To the reader: each result here is what a machine-learned model estimates the named functional would give, not a calculation or measurement. Some random noise has been added.

For one Br atom in place of a host Ge atom adjacent to Cl at a site normally held by Ge in germanium, the pair binding energy (neutral charge states, negative if unbound) at the ML-estimated HSE06 level of theory is 2.31 eV.
At the ML-estimated HSE06 level, the neutral-pair binding energy for a defect pair in SiGe, ordered as zinc blende (the real alloy is random) with the Ru_Ge substitutional defect next to a single As atom replacing Ge is about 1.2 eV.
The table lists the ML-estimated HSE06 binding energy for substitutional Br on the Ge site and Be at a site normally held by Ge side by side in Ge (remark: all defects neutral) as 2.1 eV.
The short answer is that the ML-estimated HSE06 defect-pair binding energy for the O_i defect and a substitutional Hf atom side by side in Ge (remark: all defects neutral) is about 1.93 eV.
ML-estimated HSE06 | P substituting for Si and Hf occupying one Si site on neighbouring sites in Si (Fd-3m) (remark: all defects neutral) | binding energy | about 0.6 eV
The ML-estimated HSE06 result for the overall cluster binding energy (all species neutral, positive when more stable than the fully separated parts) of a single SnAl2V defect in germanium is 1.9 eV.
With ML-estimated HSE06, the binding energy (neutral pair relative to its separate neutral parts, positive if bound) for a single Na atom replacing Si with a single Ca atom replacing Ge as its nearest neighbour in SiGe is about 2.93 eV.
In the ML-estimated HSE06 description of a defect pair in SiGe with substitutional Se on the Si site next to B at an interstitial site, the neutral-pair binding energy (positive when the pair is more stable than its separate neutral parts) is 0.7 eV.
This section concerns a defect pair in SiGe with an extra Zn atom between lattice sites next to a single Zn interstitial, whose association energy (energy released on pairing, with all species neutral) in ML-estimated HSE06 is 1.0 eV.
The ML-estimated HSE06 value of the defect-pair binding energy for the Zr_Ge substitutional defect immediately neighbouring Pd at an interstitial site in SiGe, ordered as zinc blende (the real alloy is random) (remark: all defects neutral) is 2.2 eV.
With the ML-estimated HSE06 functional, the interstitial trapping energy (energy before capture minus energy after, neutral charge states throughout) for the Li_i defect added to a single N2V defect in Si (Fd-3m) works out to 2.2 eV.
Turning to Sb on the Si sublattice and the Sb_Si substitutional defect side by side in silicon, the ML-estimated HSE06 complex binding energy (sum of the two neutral formation energies minus that of the neutral pair) amounts to 0.0 eV.
Note on the first-neighbour pair formed by a single Cl atom replacing Si and substitutional Pt on the Si site in Si (Fd-3m): defect-pair binding energy (all species neutral, positive for attraction) with ML-estimated HSE06 is about 1.92 eV.
The binding energy (neutral pair relative to its separate neutral parts, positive if bound) that ML-estimated HSE06 assigns to a single Pt interstitial as a nearest neighbour of substitutional P on the Ge site in SiGe is 1.2 eV.
For Ba on the Ge sublattice with the Pd_Si substitutional defect as its nearest neighbour in SiGe (F-43m) (remark: all defects neutral), the ML-estimated HSE06 defect-defect binding energy is 2.2 eV.
Question: For the Na interstitial trapped by a single Bi2V defect in Ge (Fd-3m) (remark: all defects neutral), what is the incremental interstitial binding energy in ML-estimated HSE06? Answer: about 0.7 eV.
The table lists the ML-estimated HSE06 capture energy (drop in energy on adding one neutral interstitial to the neutral cluster) for the Cu interstitial added to a monovacancy with two Ge substituted in its first shell in silicon as 4.0 eV.
